Neither calculated nor measured, every value below is a machine-learned model's estimate of what the named method would find. Some random noise has been added.

As for the V_Mo-Cu_i complex in 2H-molybdenum(IV) sulfide (P6_3/mmc), the pair binding energy (> 0 is attractive) for neutral defects with ML-predicted hybrid DFT (HSE06) comes out at about 2.8 eV.
Here the binding energy for neutral pair from neutral constituents (energy released on pairing) for a v_C-Hf_C pair in cubic diamond (carbon) is given by ML-predicted hybrid DFT (HSE06) as 8.7 eV.
With the ML-predicted hybrid DFT (HSE06) functional, the pair binding energy for neutral pair from neutral constituents (positive means attraction) for a copper–hydrogen defect pair (Cu_Mo–H_i) in molybdenite (molybdenum(IV) sulfide) (P63/mmc) works out to 1.71 eV.
The ML-predicted hybrid DFT (HSE06) data give the Eb for neutral pair from neutral constituents (positive = bound) for C on O's site next to C on O's site in Si2N2O (Cmc21) as 3.5 eV.
The short answer is that the ML-predicted hybrid DFT (HSE06) E_bind (> 0 is attractive) for neutral pair from neutral constituents for lanthanum replacing gallium adjacent to hydrogen replacing antimony (LaGa–HSb) in zincblende gallium antimonide is 2.32 eV.
Here the association energy (neutral pair from neutral constituents, energy released on pairing) for Ga on Ca's site next to interstitial Ti in CaF2 (Fm-3m) is given by ML-predicted hybrid DFT (HSE06) as 1.9 eV.
Our ML-predicted hybrid DFT (HSE06) estimate of the binding energy for neutral pair from neutral constituents (positive if bound) for Cu on La's site next to interstitial O in hexagonal La2O3 (P-3m1) is -0.4 eV.
